Sc2AgPd6Au3 (P-1), (001) surface / ML-DFT (PBEsol) / vacuum work function 4.8 eV
Au2Gd3Si2(10-14) slab (#166) / ML-r2SCAN meta-GGA / vacuum work function 3.5 eV
CoNiRhTi(111) slab (#47) / ML-r2SCAN+rVV10 / vacuum work function 4.8 eV
Ca6O5(11-22) slab (#194) / ML-r2SCAN meta-GGA / vacuum work function 2.9 eV